These calculated values have been blurred a little, so none is exact

We ran approximate HSE06 on a C atom occupying an Al site next to a Mg atom occupying an Al site in α-Al2O3 (remark: C_Al–Mg_Al(-6) can rearrange into a lower defect; C_Al–Mg_Al(-6) has rearranged away from the named sites; the host may rearrange around C_Al–Mg_Al(-6); some electrons of C_Al–Mg_Al(-6) may be the host's own; C_Al–Mg_Al(-6) may not be converged; the host may rearrange around C_Al(-3)) and found that its binding energy of the -6 complex is -0.09 eV. We ran approximate HSE06 on the nearest-neighbour pair of a vacancy left by a missing N atom and a single C atom replacing Ga in wurtzite GaN (remark: C_Ga–v_N can rearrange into a lower defect) and found that its binding energy (positive if they attract) (Fermi level at the valence band's top) is 1.17 eV. When a complex of a vacant silicon site and interstitial fluorine in 4H-SiC is calculated with approximate HSE06 (remark: v_Si–F_i can rearrange into a lower defect; v_Si can rearrange into a lower defect), the binding energy, neutral complex from neutral partners is 5.74 eV. When the Bi_Si-Bi_Si complex in silicon is calculated with approximate HSE06, the binding energy (positive if they attract) (Bi_Si(0) + Bi_Si(0) → Bi_Si–Bi_Si(0)) is 0.17 eV.